At the ML-r2SCAN+rVV10 level, SrV$_2$O$_2$F$_8$ [C2/m] shows a phonon cutoff frequency of 1135 1/cm. According to ML-r2SCAN, CuTi$_2$O$_2$(PO$_4$)$_2$ [P2$_1$/c] has a phonon cutoff frequency of 1234 1/cm. At the ML-r2SCAN level, Sc3Ti4N8 [I4/m] shows a phonon cutoff frequency of 745 1/cm. At the ML-r2SCAN+rVV10 level, Ag4BiF7 [C2/m] shows a phonon cutoff frequency of 435 1/cm. At the ML-r2SCAN level, Be$_2$Pt$_2$O$_5$Br$_2$ [P$\bar{4}$] shows a phonon cutoff frequency of 973 1/cm. According to ML-r2SCAN, Ca$_2$YGaS$_5$ [Cmc2$_1$] has a phonon cutoff frequency of 410 1/cm. At the ML-r2SCAN+U level, NiBi2B2TeO10 [P-1] shows a phonon cutoff frequency of 1319 1/cm. At the ML-r2SCAN level, Rb$_2$UO$_2$F$_4$ [C2/m] shows a phonon cutoff frequency of 974 1/cm. According to ML-r2SCAN+rVV10, MnIn6Bi4Te13S3 [C2/m] has a phonon cutoff frequency of 271 1/cm. At the ML-r2SCAN level, Ru$_3$CoC$_4$ [Immm] shows a phonon cutoff frequency of 854 1/cm. According to ML-r2SCAN, CaGeSeS$_2$ [P2$_1$] has a phonon cutoff frequency of 431 1/cm. According to ML-r2SCAN+rVV10, CaGa$_2$Te$_2$Se$_2$ [Cccm] has a phonon cutoff frequency of 276 1/cm. At the ML-r2SCAN level, Ca$_2$ScSnN [P4/mmm] shows a phonon cutoff frequency of 492 1/cm. At the ML-r2SCAN level, Ni$_9$Se$_4$S$_2$O$_6$ [R$\bar{3}$m] shows a phonon cutoff frequency of 643 1/cm. According to ML-r2SCAN+U, MnLaSbO$_6$ [P4$_2$nm] has a phonon cutoff frequency of 761 1/cm. According to ML-r2SCAN+rVV10, CdTl$_2$Se$_3$S [P1] has a phonon cutoff frequency of 318 1/cm. At the ML-r2SCAN+U level, Mg$_6$ZnCoO$_8$ [I4mm] shows a phonon cutoff frequency of 674 1/cm. At the ML-r2SCAN+U+rVV10 level, Fe(AlF4)2 [C2/m] shows a phonon cutoff frequency of 808 1/cm. According to ML-r2SCAN+U, RaCr(SeO$_3$)$_2$ [Cmc2$_1$] has a phonon cutoff frequency of 841 1/cm. According to ML-r2SCAN, KBa$_2$AcF$_8$ [I$\bar{4}$m2] has a phonon cutoff frequency of 371 1/cm. At the ML-r2SCAN level, Ra2InSbO6 [Fm-3m] shows a phonon cutoff frequency of 731 1/cm. At the ML-r2SCAN level, Ba$_2$Mg$_2$SeSF$_2$ [P$\bar{1}$] shows a phonon cutoff frequency of 390 1/cm. According to ML-r2SCAN+rVV10, BaGa2Te2Se2 [Cccm] has a phonon cutoff frequency of 267 1/cm. According to ML-r2SCAN, ZnMnCrS$_4$ [Imma] has a phonon cutoff frequency of 378 1/cm.